Zr4Sc12TiAl in F-43m by ML-r2SCAN → elastic constant (C44) 37 GPa
F6KRbTc in No. 163 by ML-r²SCAN+U → Debye temperature 219 K